Estimated by a model fitted to DFT

We ran ML-estimated r2SCAN+rVV10 on cubic SnF3(110) with a fcc Pb(111) overlayer (remark: this method failed a lab check: work of separation) and found that its ideal work of separation is 0.4 J m-2. When marcasite-type NiSb2(010) with an orthorhombic Ir2Si(100) overlayer is calculated with ML-estimated r2SCAN+rVV10, the ideal work of separation is 3 J m-2. We ran ML-estimated r2SCAN+rVV10 on cubic ScSb(100) with a C40 NbGe2(10-10) overlayer and found that its ideal work of separation is 1.6 J m-2. When an Al(111)/PdSi(111) (MnP structure) stack is calculated with ML-estimated r2SCAN+rVV10 (remark: this method has passed no lab check, and failed one on pairs that react), the ideal work of separation is 2.3 J m-2. When orthorhombic Ru4Si3(010) with a bcc V(110) overlayer is calculated with ML-estimated r2SCAN+rVV10, the ideal work of separation is 5.7 J m-2. When trigonal Ta2C(01-11) with a cubic SrMg(110) overlayer is calculated with ML-estimated r2SCAN+rVV10, the ideal work of separation is 1.9 J m-2. We ran ML-estimated r2SCAN+rVV10 on fcc Al(111) with a rhombohedral Ni3Se2(10-11) overlayer and found that its ideal work of separation is 1.5 J m-2. We ran ML-estimated r2SCAN+rVV10 on rhombohedral BaTiF6(11-20) with a fcc Co(100) overlayer (remark: this method failed a lab check: work of separation) and found that its ideal work of separation is 0.4 J m-2.